Machine-learning estimates, not calculations

Formula	Space group	Case	Method	Binding energy (attraction positive) for Cu_i(+3) + Na_i(+1) → Cu_i–Na_i(+4) [eV]
HfO2	Pca21	Cu_i defect directly beside one Na atom in an interstitial position	surrogate HSE06	-0.3